ML estimates for real and hypothetical materials (not simulated directly):

When MgNiB4 (space group Cmmm) is calculated with ML-DFT (r2SCAN), the shear modulus G is 124 GPa.

When Cr2Cu9Al (space group P2/c) is calculated with ML-DFT (r2SCAN), the shear modulus G is 60 GPa.

We ran ML-DFT (r2SCAN) on Sr4W3SeO16 (space group I4_1/a) and found that its shear modulus G is 32.0 GPa.

We ran ML-DFT (r2SCAN) on TaNi5Te2 (space group I4/mmm) and found that its shear modulus G is 28.0 GPa.

We ran ML-DFT (r2SCAN) on ordered Cd0.8Zn0.2Se (space group P2_1) and found that its shear modulus G is 17.4 GPa.

When KZr5N6 (space group P-3m1) is calculated with ML-r²SCAN+rVV10, the shear modulus G is 116 GPa.

We ran ML-DFT (r2SCAN) on Ag2CrF6 (space group Pmn21) and found that its shear modulus G is 10.6 GPa.

We ran ML-DFT (r2SCAN) on RuIrZn6 (space group Cmmm) and found that its shear modulus G is 55 GPa.

We ran ML-r²SCAN+rVV10 on TlAgBi2Te3Se6 (space group P2_1) and found that its shear modulus G is 12.8 GPa.

When Sr3Zn3In (space group Cmcm) is calculated with ML-DFT-PBEsol, the shear modulus G is 17.9 GPa.

When NiGaF5 (space group C2/c) is calculated with ML-r²SCAN+U, the shear modulus G is 45.8 GPa.

We ran ML-DFT (r2SCAN) on Ba2AgGeTe6 (space group C2) and found that its shear modulus G is 10.5 GPa.

We ran ML-r²SCAN+rVV10 on RhAu3Sb2 (space group P2_1/c) and found that its shear modulus G is 27.2 GPa.

We ran ML-DFT (r2SCAN) on BaGeAu2As2 (space group P-3m1) and found that its shear modulus G is 23.6 GPa.

When Na2YIr4P4 (space group I4/mmm) is calculated with ML-DFT (r2SCAN), the shear modulus G is 62 GPa.

When Lu12Ti3ReO28 (space group C2) is calculated with ML-DFT (r2SCAN), the shear modulus G is 77 GPa.